Machine-learning estimates, not calculations

[surrogate r2SCAN+rVV10] YSi(001) on a Co2MnAl(110) substrate: interfacial work of separation = 2.7 J m⁻²